Estimates, from a fitted model

For each compound: ML-estimated band gap [eV]; ML-estimated thermal conductivity λ [W/(m K)]; ML-estimated volume per atom [Å³ per atom]; ML-estimated Debye temperature θ_D [K]
EuAg0.15Cu1.85GeSe4 1.9, 1.0, 23.5, 215
Cu2CdGeS1.96Se2.04 1.7, 1.7, 21.4, 255
GaAs0.99Bi0.01 1.3, 24, 22.8, 338
LaZn3As0.75P2.25 (P63/mmc) 0.32, 2.4, 20.6, 330
Na2Zn0.85Cd0.15Ge2S6 3.0, 1.2, 23.2, 247
La4S3O4 2.8, 3.3, 19.73, 324
Cd0.86Zn0.14Se (P63mc) 1.8, 3.1, 27.3, 191
TlSmSeS 1.7, 1.1, 28.0, 189
Eu0.3Sn0.7S 1.1, 0.8, 24.8, 233
As1.6N0.4Sr3 1.1, 1.2, 29.6, 247
Ba4In2Te2O5 (P4/mbm) 2.0, 1.2, 22.8, 230
CsGeTa0.97Pd0.03S5 1.7, 0.9, 26.2, 205
BaS0.9O0.1F 2.7, 1.2, 22.5, 249
CoAs1.94P0.06 0.40, 10, 15.32, 473
Tl2InGa0.8Ce0.2Se4 1.7, 0.37, 27.8, 151
TlCaHSeO5 4.1, 1.1, 14.42, 259